Machine-learning estimates, not calculations

formula; system; theory; energy barrier for diffusion (excluding formation) [eV]
3C-SiC; Bi on C moving with a neighbouring V_C in charge state -2; ML-predicted HSE06; 4.67